Surrogate-model predictions (not first-principles results).

Zr2Pd4As3S (P-4m2) | ML-r2SCAN meta-GGA | largest principal plasma frequency: 3.33 eV
Fe3In2Ge2 (C2/m, No. 12) | ML-r2SCAN meta-GGA | largest principal plasma frequency: 3.26 eV
La3Cu11 (Immm, No. 71) | ML-r2SCAN meta-GGA | largest principal plasma frequency: 4.10 eV
Sr2CrPd3As4 (P-4m2, No. 115) | ML-r2SCAN meta-GGA | largest principal plasma frequency: 4.08 eV
TiNiPt2 (P4/mmm, No. 123) | ML-r2SCAN meta-GGA | largest principal plasma frequency: 2.55 eV
In3Cu15Ge2 (C2/m, No. 12) | ML-r2SCAN meta-GGA | largest principal plasma frequency: 6.48 eV
La2Hg3Sb4As4 (P4/mmm) | ML-r2SCAN+rVV10 | largest principal plasma frequency: 4.43 eV
LaPdRhSnAs (P4/nmm) | ML-r2SCAN meta-GGA | largest principal plasma frequency: 4.58 eV
GeBAu4 (I41/a) | ML-r2SCAN+rVV10 | largest principal plasma frequency: 5.24 eV
Nd6In22Si2As9 (R-3, No. 148) | ML-r2SCAN meta-GGA | largest principal plasma frequency: 2.54 eV
YRhPdSi2 (I-4m2, No. 119) | ML-r2SCAN meta-GGA | largest principal plasma frequency: 5.00 eV
Sr7Ni4Si13 (P-3c1, No. 165) | ML-r2SCAN meta-GGA | largest principal plasma frequency: 3.52 eV
Rh2PdAl3 (P63/mmc) | ML-r2SCAN meta-GGA | largest principal plasma frequency: 5.75 eV
Na3PuCr2Cu4Te6S5 (C2/m, No. 12) | ML-r2SCAN+rVV10 | largest principal plasma frequency: 2.46 eV
Sb8Te9 (R-3m, No. 166) | ML-r2SCAN+rVV10 | largest principal plasma frequency: 0.51 eV
Sc4Bi2HSe (P2/m, No. 10) | ML-r2SCAN+rVV10 | largest principal plasma frequency: 3.13 eV